Surrogate-model predictions

estimated r2SCAN+rVV10 run on ZrRh3(100)/Ir2Si(100) junction finished: interfacial work of separation = 4.9 J/m^2
estimated r2SCAN+rVV10 run on α-W(110)/Nb3Sn(110) junction finished: interfacial work of separation = 5 J/m^2
estimated r2SCAN+rVV10 run on Pm-3m ScPt3(110) on P63/mmc MgMoN2(0001) (remark: this method failed a lab check: work of separation) finished: interfacial work of separation = 3 J/m^2
estimated r2SCAN+rVV10 run on TaO2(110)/CaF2(110) junction (remark: this method failed a lab check: work of separation) finished: interfacial work of separation = 1.3 J/m^2
estimated r2SCAN+rVV10 run on NbGe2(10-11)/RuAl2(101) junction (remark: this method failed a lab check: work of separation) finished: interfacial work of separation = 2.9 J/m^2
estimated r2SCAN+rVV10 run on F-43m ZnSe(111)A on I4/m Ga2Te5(100) finished: interfacial work of separation = 0.4 J/m^2
estimated r2SCAN+rVV10 run on P6/mmm HfB2(11-20) on P4/mbm KAlF4(001) (remark: this method failed a lab check: work of separation) finished: interfacial work of separation = 0.6 J/m^2
estimated r2SCAN+rVV10 run on NbAu2(11-20)/HfRu(110) junction finished: interfacial work of separation = 4.4 J/m^2
estimated r2SCAN+rVV10 run on Nb3Au(111)/Cu2MgSiS4(010) junction (remark: this method failed a lab check: work of separation) finished: interfacial work of separation = 1.9 J/m^2
estimated r2SCAN+rVV10 run on SnSe(100) [Pnma]/trigonal La2O3(01-11) junction finished: interfacial work of separation = 0.6 J/m^2
estimated r2SCAN+rVV10 run on InTe(111)/ThCu2P2(10-11) junction (remark: this method failed a lab check: work of separation) finished: interfacial work of separation = 0.7 J/m^2
estimated r2SCAN+rVV10 run on Ag(001) on a C-terminated ζ-Fe2N-structured W2C(110) substrate (remark: this method has passed no lab check, and failed one on pairs that react) finished: interfacial work of separation = 2.2 J/m^2
estimated r2SCAN+rVV10 run on Pm-3m YPt3(100) on Pnnm InS(010) (remark: this method failed a lab check: work of separation) finished: interfacial work of separation = 2.3 J/m^2
estimated r2SCAN+rVV10 run on TiO2(101) [I4_1/amd]/Sr2B2O5(101) junction finished: interfacial work of separation = 1.1 J/m^2
estimated r2SCAN+rVV10 run on CuPN2(110)/Sb2Te3(0001) junction finished: interfacial work of separation = 0.5 J/m^2
estimated r2SCAN+rVV10 run on MoB2(10-11)/LaS(100) junction finished: interfacial work of separation = 2.4 J/m^2